Estimates from a network trained on simulations for possibly hypothetical materials (not first-principles results):

formula & space group & system & functional & average electron effective mass [m_0] \\
\hline
trigonal KSrInCl$_{6}$ & P$\bar{3}$1c & - & ML-r2SCAN+rVV10 & 1.08 \\
orthorhombic Na$_{5}$Mn$_{4}$GaF$_{16}$ & I222 & - & ML-r2SCAN+U & 0.61 \\
monoclinic C$_{11}$H$_{13}$F$_{3}$O$_{7}$ & P2$_{1}$ & - & ML-r2SCAN+rVV10 & 9.4 \\
triclinic Cs$_{4}$Al$_{2}$Se$_{2}$S$_{5}$ & P$\bar{1}$ & carriers: both & ML-HSE06 with spin-orbit coupling where it matters, over all directions & 2.07 \\
orthorhombic RbCaBr$_{3}$ (rubidium calcium bromide) & Pnma & - & ML-r2SCAN+rVV10 & 0.38 \\
triclinic LiI$_{7}$ & P$\bar{1}$ & - & ML-r2SCAN+rVV10 & 0.67 \\
monoclinic C$_{11}$H$_{13}$FO$_{4}$ & C2 & - & ML-DFT (r2SCAN) & 6.5 \\
orthorhombic La$_{2}$Al$_{2}$TeO$_{8}$ & Amm2 & - & ML-DFT (r2SCAN) & 1.50 \\
triclinic CuPt$_{2}$VO$_{7}$ & P$\bar{1}$ & - & ML-r2SCAN+U+rVV10 & 2.32 \\
monoclinic C$_{17}$H$_{15}$P$_{2}$O$_{2}$ & Cc & - & ML-r2SCAN+rVV10 & 7.1 \\
cubic PdZrF$_{6}$ & Fm$\bar{3}$m & - & ML-DFT (r2SCAN) & 24.8 \\
orthorhombic RbSc$_{2}$Li$_{3}$Se$_{5}$ & Cmcm & - & ML-DFT (r2SCAN) & 1.00 \\
rhombohedral CeTa$_{2}$O$_{7}$ & R$\bar{3}$m & - & ML-DFT (r2SCAN) & 28 \\
monoclinic K$_{3}$Au$_{3}$Nb$_{2}$Se$_{8}$ & C2/c & - & ML-r2SCAN+rVV10 & 1.88 \\
LiCl·H2O & Pmma & - & ML-r2SCAN+rVV10 & 0.47 \\
rhombohedral Cs$_{2}$Hg(SeO$_{3}$)$_{2}$ & R$\bar{3}$m & - & ML-DFT (r2SCAN) & 0.65 \\
triclinic Ni$_{3}$(BO$_{3}$)$_{2}$ (nickel orthoborate) & P$\bar{1}$ & - & ML-DFT (r2SCAN) & 16.1 \\
orthorhombic RaEuMnSe$_{3}$ & Pnma & - & ML-r2SCAN+rVV10 & 0.84 \\
monoclinic Sr$_{2}$ScWO$_{6}$ & P2$_{1}$/c & - & ML-r2SCAN+U & 0.90 \\
orthorhombic CoTi$_{2}$Ta$_{2}$NbO$_{12}$ & Cmm2 & - & ML-DFT (r2SCAN) & 3.1 \\
cubic Mg$_{2}$HfO$_{4}$ & Fd$\bar{3}$m & - & ML-DFT (r2SCAN) & 0.42 \\
triclinic NiPr$_{6}$V$_{4}$O$_{20}$ & P$\bar{1}$ & - & ML-DFT (r2SCAN) & 12.4 \\
AuIn5Te8 & P-42m & - & ML-r2SCAN+rVV10 & 0.109 \\
Cs2MoOBr5 & I4mm & - & ML-r2SCAN+U+rVV10 & 5.7 \\